Properties predicted by machine learning for real and hypothetical materials

DySBr in No. 59 was studied in ML-r2SCAN+rVV10 and r2SCAN, where its αe equals 2.34.
Within ML-r2SCAN, CaBi2HfO6 in R3 is found to have an αe of 2.54.
Within ML-r2SCAN, LiLuNiSn in F-43m is found to have an αe of 0.319.
HgAs2 in No. 225 was studied in ML-r2SCAN+rVV10 and r2SCAN, where its αe equals 0.056.
Zn2Na2Ge2O7 in No. 40 was studied in ML-r2SCAN, where its αe equals 2.07.
Within ML-r2SCAN+rVV10 and r2SCAN, BiSb7Se8O4 in No. 147 is found to have an αe of 1.23.
Fr2SrC2O6 in No. 148 was studied in ML-r2SCAN, where its αe equals 3.9.
Within ML-r2SCAN, Cu2BaGe2O7 in No. 62 is found to have an αe of 6.6.
Within ML-r2SCAN, ScNd3O6 in No. 36 is found to have an αe of 3.08.
Within ML-r2SCAN, Na2AsF5 in No. 19 is found to have an αe of 9.5.
NbTaY2O8 in No. 88 was studied in ML-r2SCAN, where its αe equals 5.7.
cubic hafnium vanadate in No. 205 was studied in ML-r2SCAN, where its αe equals 2.84.
Within ML-r2SCAN+rVV10 and r2SCAN, GaYS3 in No. 59 is found to have an αe of 1.55.
B3SbP2N2O8 in P21 was studied in ML-r2SCAN, where its αe equals 5.0.
NaBiSe2 in R-3m was studied in ML-r2SCAN+rVV10 and r2SCAN, where its αe equals 1.07.
Within ML-r2SCAN, ScAl15O24 in No. 5 is found to have an αe of 1.96.